Estimated by a model fitted to DFT

β-Ga2O3, one Na atom in an interstitial position immediately neighbouring Mo on the Ga sublattice | surrogate HSE06 | binding energy when E_F lies at the host's own trapped hole's level -1.04 eV
hexagonal La2O3 in P-3m1, P on La's site next to interstitial K | ML-HSE06 | binding energy (positive if they attract) (P_La(+2) + K_i(+1) → P_La–K_i(+3)) 0.32 eV
w-AlN, Ta on Al's site next to a vacancy of Al | estimated HSE06 | energy gain upon Ta_Al(+2) + v_Al(-3) → Ta_Al–v_Al(-1) 3.64 eV
4H-SiC in P63mc, vanadium (V, which isn't a vacancy) on Si's site next to interstitial Ni | ML-estimated HSE | binding energy (positive if they attract) (Fermi level at mid-gap) 0.79 eV
monoclinic HfO2 in P21/c, bromine replacing an oxygen atom paired with a H_i interstitial | estimated HSE06 | binding energy (positive if they attract) (between neutral defects) 3.19 eV
zinc-blende SiGe, nearest-neighbor pair of a P_Si substitution and carbon at a germanium site, an ordered alloy | surrogate HSE06 (remark: shallow levels aren't counted) | thermodynamic +1/0 level above the valence band 0.67 eV
α-GaN, Cl interstitial and the Ca-on-Ga substitution on neighbouring sites | ML-estimated HSE06 | binding energy, neutral complex from neutral partners 2.92 eV
β-Si3N4, C_Si substitutional defect adjacent to Te on the N sublattice | surrogate HSE06 | fixed-charge binding energy for C_Si(0) + Te_N(+1) → C_Si–Te_N(+1) 1.99 eV
zinc-blende InP in F-43m, complex of La on the In site and Sr at an In site | ML-estimated HSE06 | energy lowering upon pairing, La_In(0) + Sr_In(-1) → La_In–Sr_In(-1) -0.04 eV
Hf0.5Zr0.5O2 in hafnia's polar orthorhombic form, with Hf and Zr in alternate (001) planes, substitutional aluminum on the hafnium sublattice next to germanium substituting for zirconium | surrogate HSE06 | charge-conserving binding energy for Al_Hf(-1) + Ge_Zr(0) → Al_Hf–Ge_Zr(-1) 0.33 eV
zinc-blende AlAs in F-43m, Be on the Al sublattice directly beside Se at a site normally held by As | surrogate HSE06 | binding energy of the complex formed via Be_Al(-1) + Se_As(+1) → Be_Al–Se_As(0) 0.6 eV
rutile SnO2, Te_O-Mn_i complex | ML-estimated HSE06 | E_B (neutral) 0.37 eV
quartz (SiO2) in P3221, V_O-C_i complex | ML-predicted HSE06 | binding energy (positive if they attract) (v_O(0) + C_i(+1) → v_O–C_i(+1)) 2.08 eV
bixbyite In2O3, Mo on In's site next to interstitial Be | ML-estimated HSE06 | binding energy (positive if they attract) (between neutral defects) -0.29 eV
α-quartz GeO2, complex of a K atom occupying a Ge site and N on the O site | ML-predicted HSE06 (remark: shallow levels aren't counted) | ε(+2/+1) referenced to the valence band edge 1.72 eV
cubic diamond (C), Hf on C's site next to Mg on C's site | ML-HSE06 | energy lowering upon pairing, Hf_C(+1) + Mg_C(+1) → Hf_C–Mg_C(+2) 4.84 eV
α-Al2O3 in R-3c, extra Cu atom between lattice sites immediately neighbouring one Cr atom in an interstitial position | ML-HSE06 | energy gain upon Cr_i(+3) + Cu_i(+2) → Cr_i–Cu_i(+5) -1.51 eV
silicon, single Cr interstitial and a single Pt atom replacing Si on neighbouring sites | estimated HSE06 | pair binding energy at total charge 0 1.33 eV
CdTe in F-43m, interstitially diffusing Ca [+2], zinc-blende | ML-estimated r2SCAN | migration barrier 0.9 eV
bulk hexagonal BN, K_B-N_B pair | ML-estimated HSE06 | energy gain upon K_B(0) + N_B(0) → K_B–N_B(0) 3.3 eV
CaF2 in Fm-3m, interstitial C next to interstitial H | ML-estimated HSE06 | complex binding energy for total charge -2 -0.24 eV
bulk 2H-MoS2, nearest-neighbor pair of a Zn_Mo substitution and P in place of one Mo atom | ML-estimated HSE06 | fixed-charge binding energy for P_Mo(0) + Zn_Mo(-1) → P_Mo–Zn_Mo(-1) 0.64 eV
zinc-blende GaAs, S_As-Na_i pair | ML-HSE06 | energy lowering upon pairing, S_As(+1) + Na_i(+1) → S_As–Na_i(+2) -0.42 eV
monoclinic ZrO2, Al on the Zr sublattice directly beside the Ni interstitial | surrogate HSE06 (remark: shallow levels aren't counted) | transition level for +2/+1 relative to the VBM 1.15 eV